- Nb(110) on ZnTiO3(10−14) (ilmenite structure): ML-r²SCAN+rVV10 with HSE06 band edges n-type Schottky barrier 1.0 eV
- Os3TiBa4O12 in P21/c: ML-HSE estimated bandgap 1.0 eV